# Properties predicted by machine learning for possibly hypothetical materials

[ML-HSE06 + SOC] ZnSe0.125S0.875/MgTe0.125S0.875 heterojunction, (110) orientation, at the in-plane lattice constant of MgS (remark: this method failed a lab check): CBM of MgS0.875Te0.125 relative to ZnS0.875Se0.125 = 0.59 eV
[ML-r²SCAN+rVV10] glassy Hf0.72Lu0.17Sr0.11O0.72N0.72 (remark: a learned potential made the glass): elastic modulus = 135 GPa